These calculated values have been blurred a little, so none is exact.

Within the approximate r²SCAN+rVV10 approximation, the unrelaxed interfacial cleavage energy for single-layer phosphorene supported on Rh(100) (remark: the sheet didn't stay whole) takes the value 5.30 J/m^2.
For monolayer MoSi2N4 on ZrSiS, the unrelaxed interfacial cleavage energy expected from approximate r²SCAN+rVV10 is 0.32 J/m^2.
For the work of separation with slabs frozen at the interface geometry for a-HfO₂ with a crystalline Ta₃ZrC₄ metal gate, with 4.5 interfacial O atoms per nm² (remark: a learned potential made the glass), the approximate r2SCAN meta-GGA value is 2.3 J/m^2.
If you need the work of separation with slabs frozen at the interface geometry for RhTa on amorphous Al2O3 (remark: a learned potential made the glass), approximate r2SCAN meta-GGA gives 1.9 J/m^2.
For a-SiO₂ with a Sb₃Pb metal gate (remark: a learned potential made the glass), the approximate r2SCAN meta-GGA work of separation with slabs frozen at the interface geometry is 0.0 J/m^2.
Turning to a-Al₂O₃ with a crystalline Al metal gate, with 2 interfacial O atoms per nm² (remark: a learned potential made the glass), the approximate r2SCAN meta-GGA work of separation with slabs frozen at the interface geometry amounts to 1.65 J/m^2.
Entry for a-SiO₂ with a Pt₃Sr metal gate (remark: a learned potential made the glass): approximate r2SCAN meta-GGA work of separation with slabs frozen at the interface geometry = about 1.1 J/m^2.
The unrelaxed interfacial cleavage energy that approximate r²SCAN+rVV10 assigns to single-layer GaSe supported on Nb(100) (remark: the sheet didn't stay whole) is 4.95 J/m^2.
For a-HfSiO₄ with a crystalline Hf₃ZrN₄ metal gate, with 7 interfacial O atoms per nm² (remark: a learned potential made the glass), approximate r2SCAN meta-GGA gives the work of separation with slabs frozen at the interface geometry as 3.52 J/m^2.
The approximate r2SCAN meta-GGA data give the work of separation with slabs frozen at the interface geometry for crystalline TaAlC2 on amorphous HfO2 with 4.5 O/nm² between them (remark: a learned potential made the glass) as 3.36 J/m^2.
The approximate r2SCAN meta-GGA data give the work of separation with slabs frozen at the interface geometry for crystalline Nb3Ta on amorphous HfSiO4 with 7 O/nm² between them (remark: a learned potential made the glass) as 1.5 J/m^2.
